Machine-learning estimates for known or invented materials (not first-principles results)

With ML-HSE06, we obtain for the (010) face of BaRhO2Cl [Cmcm] (from the bulk band edges) an IP of 6.13 eV. Calculations on the (111) face of LuWO4 [C2/c] (from the bulk band edges) with ML-HSE06 yield an IP of 5.05 eV. Calculations on the (10-1) face of HfCO4 [P2/c] (from the bulk band edges) with ML-HSE06 yield an IP of 8.47 eV. With ML-HSE06, we obtain for the (120) face of Ba6VGe3H4O10 [I-4] (from the bulk band edges) an IP of 3.04 eV. Calculations on the (11-1) face of MgGa2H2F6 [C2/m] (from the bulk band edges) with ML-r2SCAN yield an IP of 8.87 eV. Calculations on the (130) surface of SrPdS2 [Cmcm] (from the bulk band edges) with ML-HSE06 yield an IP of 5.16 eV. Calculations on the (210) surface of Ag2BeGeS4 [Pna21] (from the bulk band edges) with ML-HSE06 yield an IP of 6.64 eV. With ML-r2SCAN, we obtain for the (11-20) surface of Rh3IrO6 [R3] (from the bulk band edges) an IP of 5.78 eV. Calculations on the (11-1) face of InAsO4 [P2/c] (from the bulk band edges) with ML-r2SCAN yield an IP of 8.11 eV. Calculations on the (211) face of LiGaGeO4 [I-4] (from the bulk band edges) with ML-r2SCAN yield an IP of 8.22 eV. With ML-HSE06, we obtain for the (010) face of MnV2O5 [P2_1] (from the bulk band edges) an IP of 6.51 eV. Calculations on the (201) face of CrCl2 [Pnnm] (from the bulk band edges) with ML-r2SCAN+U yield an IP of 6.19 eV. Calculations on the (101) face of ThCO4 [I4_1/amd] (from the bulk band edges) with ML-r2SCAN yield an IP of 6.25 eV. With ML-r2SCAN+rVV10, we obtain for the (10-2) face of CuAs2 [P2_1/c] (from the bulk band edges) an IP of 4.75 eV. Calculations on the (110) face of Rb2HfTeO6 [Fm-3m] (from the bulk band edges) with ML-r2SCAN yield an IP of 6.85 eV. With ML-HSE06, we obtain for the (100) surface of Ba2CeTiO6 [C2/m] (from the bulk band edges) an IP of 6.20 eV. Calculations on the (102) face of Ca5Bi2O2 [P4/mmm] (from the bulk band edges) with ML-HSE06 yield an IP of 2.93 eV. Calculations on the (001) face of Gd2ReO5 [P4/n] (from the bulk band edges) with ML-r2SCAN yield an IP of 4.93 eV. Calculations on the (11-20) face of YAg3PdO4 [R3] (from the bulk band edges) with ML-r2SCAN yield an IP of 4.98 eV. Calculations on the (110) face of Sr2Ca2As2O [I4/mmm] (from the bulk band edges) with ML-r2SCAN yield an IP of 2.44 eV. Calculations on the (11-20) surface of InAl2BiSb2 [P3m1] (from the bulk band edges) with ML-HSE06 yield an IP of 4.68 eV. With ML-HSE06, we obtain for the (100) face of TbWSe4F [P2_1/c] (from the bulk band edges) (remark: 4f levels left out) an IP of 6.32 eV. Calculations on the (001) face of PtRuO4 [P2_1/c] (from the bulk band edges) with ML-HSE06 yield an IP of 6.73 eV. With ML-r2SCAN, we obtain for the (001) surface of LaAuS2 [P21/c] (from the bulk band edges) an IP of 5.49 eV. Calculations on the (100) surface of Rb2GeO3 [C2/m] (from the bulk band edges) with ML-HSE06 yield an IP of 5.02 eV. With ML-HSE06, we obtain for the (100) face of Sb2As2Se3S3 [Pnma] (from the bulk band edges) an IP of 5.71 eV. Calculations on the (101) face of YSb3Se6 [Pm] (from the bulk band edges) with ML-HSE06 yield an IP of 5.45 eV. With ML-HSE06, we obtain for the (11-20) face of CdB4As4Se [R3m] (from the bulk band edges) an IP of 5.12 eV. With ML-r2SCAN, we obtain for the (101) face of Li2BaSnS4 [I-42m] (from the bulk band edges) an IP of 4.89 eV. Calculations on the (001) face of ZnSiO3 [C2/c] (from the bulk band edges) with ML-HSE06 yield an IP of 8.25 eV. Calculations on the (001) face of Ba6Zr4Se7S7 [P-1] (from the bulk band edges) with ML-r2SCAN+rVV10 yield an IP of 4.71 eV. With ML-r2SCAN, we obtain for the (100) face of CaNiC2O6 [P2_1/c] (from the bulk band edges) an IP of 7.01 eV.